Machine-learning estimates, not calculations

When P63/mmc Ti2GaC(0001) on P21/c Co2Al9(001) is calculated with ML-r2SCAN+rVV10, the ideal work of separation (W_sep) is 4.31 J m⁻². When CuInSe₂(101) on top of Ba₂NF(011̄2) is calculated with ML-r2SCAN+rVV10, the ideal work of separation (W_sep) is 0.55 J m⁻².